Estimated by a model fitted to DFT

magnesium oxide, complex of Mg-site Al and a Ni interstitial / ML-predicted DFT-HSE06 (remark: shallow levels aren't counted) / transition level below conduction band (+1/0): 0.19 eV